Estimated by a model fitted to DFT

formula & symmetry & system & functional & Eb (Fermi energy at the conduction band edge, positive if bound) [eV] \\
\hline
β-Ga2O3 & C2/m & K on Ga's site next to Sn on Ga's site & estimated DFT-HSE06 & 0.78 \\